Ti2Co4Sb2As (I4/mmm) was studied in ML-r²SCAN, where its density ρ equals 7.96 g/cm^3.